crystal & space group & case & method & remark & result \\
\hline
Ca12Al4Zn2Te3S17 & C2/c & - & ML-r²SCAN and r²SCAN+rVV10 & - & static dielectric constant 12.9 \\
monoclinic CaGeP$_{2}$ & C2/c & neutral missing Ge atom (v$_{Ge}$), Ge-rich & ML-r²SCAN & - & formation energy 1.48 eV \\
SrGa$_{4}$ (112)/CaP (10-10) & - & - & ML-r²SCAN+rVV10 with HSE06 band edges & this method failed a lab check & electron barrier 0.34 eV \\
Hf2TiN4 & R-3m & - & ML-r²SCAN & - & estimated band gap 0.66 eV \\
In4GeO8 & C2/m & In and Ge on each other's sites, charge: 0 & ML-r²SCAN & - & energy to exchange two nearby atoms 0.25 eV \\
amorphous Si96La4 oxide & - & - & ML-HSE & a learned potential made the glass & estimated gap with tail states 6.26 eV \\
tetragonal NiMn$_{3}$O$_{4}$ & I4/m & - & an ML model of an optimally tuned hybrid with spin-orbit coupling & - & estimated band gap 2.73 eV \\
Lu2MgWRu4 & R-3m & - & ML-r²SCAN & - & shear modulus 81 GPa \\
trigonal Ca$_{2}$BaO$_{3}$ & P-3m1 & - & ML-r²SCAN, averaged at 300 K, over all directions & - & mean hole mass 1.54 mₑ \\
monoclinic ZrTlCsTe$_{3}$ & P2$_{1}$/c & - & ML-DD-r²SCANH with spin-orbit coupling & - & estimated band gap 1.12 eV \\
amorphous Ta59Cu22Bi19 oxide & - & - & ML-r²SCAN with HSE06's shift & a learned potential made the glass; this method failed a lab check & estimated Tauc gap 4.16 eV \\
rhombohedral MnTi$_{3}$Hf$_{4}$As$_{4}$C$_{4}$ & R3m & - & ML-r²SCAN & - & plasma frequency 2.51 eV \\
orthorhombic Pd$_{2}$Mn & Pnma & (001) surface plane & ML-RPBE & - & adsorption energy of O by RPBE 0.51 eV \\
Na (110)/TiAl-terminated Ti$_{3}$AlC (001) & - & - & ML-r²SCAN+rVV10 & this method failed a lab check & work of separation 0.99 J/m² \\
LaAl0.5Lu0.5O3/Ba0.5Ca0.5SnO3 on AgTaO3(001) & - & - & an ML model of a dielectric-dependent hybrid + spin-orbit coupling & this method failed a lab check & hole barrier from the first layer into the second 1.11 eV \\
rhombohedral CrPdS$_{2}$ & R-3m & S hopping between interstitial positions, path: the easiest & ML-r²SCAN+U on a learned potential's paths & - & migration barrier 0.59 eV \\